Properties predicted by machine learning for materials that may not exist (not simulated directly):

ML-DFT-r2SCAN predicts that the trigonal BaPtIrO6 (0001) surface [P312] (from the bulk band edges) has an ionization potential of 3.15 eV.